1. SrAg4Bi (C2/m): ML-DFT-r2SCAN reflectance at 633 nm 61.5 %